Machine-learning estimates, not calculations

Compound  Method  Remark  Result
orthorhombic Bi2TeO6 (010) on cubic Cu3VS4 (100)  surrogate r2SCAN+rVV10  -  work of interfacial separation 0.8 J/m²
cubic YPt3 (100) on bcc Li (110)  surrogate r2SCAN+rVV10  -  work of interfacial separation 3.7 J/m²
hexagonal Tc (0001) on cubic RhSi (110)  surrogate r2SCAN+rVV10  -  work of interfacial separation 4 J/m²
Cmce CoGe2(111) on I4/mmm Pt2Si(100)  surrogate r2SCAN+rVV10  -  work of interfacial separation 2.4 J/m²
cubic BN (110) on cubic LuNiSb (110)  surrogate r2SCAN+rVV10  -  work of interfacial separation 1.4 J/m²
orthorhombic Cr3C2 (001) on orthorhombic CaAg (001)  surrogate r2SCAN+rVV10  -  work of interfacial separation 2.3 J/m²
I4/mcm Ir3Si(001) on Fd-3m MgSc2S4(100)  surrogate r2SCAN+rVV10  this method failed a lab check: work of separation  work of interfacial separation 1.9 J/m²
hexagonal Sc5Si3 (10-10) on fcc Au (111)  surrogate r2SCAN+rVV10  -  work of interfacial separation 3.5 J/m²
tetragonal AlInAs2 (100) [zincblende (110)] on half-Heusler ZrCoBi (100)  surrogate r2SCAN+rVV10  -  work of interfacial separation 1.5 J/m²
Pbam Ti9Se2(010) on I4/mcm Nb5Si3(100)  surrogate r2SCAN+rVV10  -  work of interfacial separation 2.8 J/m²
rhombohedral SrSn2As2 (0001) on α-Ti3SiC2 (0001)  surrogate r2SCAN+rVV10  -  work of interfacial separation 2.1 J/m²
hexagonal Cd (10-10) on cubic YSe (100)  surrogate r2SCAN+rVV10  -  work of interfacial separation 1 J/m²
β-Ta2N (11-2-1) on orthorhombic Cu2SnTe3 (010)  surrogate r2SCAN+rVV10  -  work of interfacial separation 2.2 J/m²
Tl(0001) on LiCl(001) (rock salt structure)  surrogate r2SCAN+rVV10  this method failed a lab check: a work of adhesion's change between two substrates  work of separation (WoS) 0.3 J/m²
hexagonal CrSb (0001) on bcc K (111)  surrogate r2SCAN+rVV10  -  work of interfacial separation 1.1 J/m²
palmierite-type Sr3V2O8 (01-12) on cubic ZrO2 (111)  surrogate r2SCAN+rVV10  -  work of interfacial separation 0.9 J/m²